Surrogate-model predictions for materials that may not exist (not simulated directly).

Ru3O(20-25) [R-3c] by ML-r²SCAN → workfunction 4.87 eV
PrTi2Al2(010) [P-1] by ML-r²SCAN → workfunction 3.55 eV
Tb5Pb3Ge(11-22) [P63/mcm] by ML-GGA-PBEsol → workfunction 3.56 eV
ScZn(110) [Pm-3m] by ML-r²SCAN → workfunction 3.92 eV